Machine-learning estimates, not calculations

[estimated r2SCAN+rVV10] NbRh₃(100)/Sb₂AsS₂(201̄) (remark: this method failed a lab check: work of separation): W_sep = 2.23 J/m2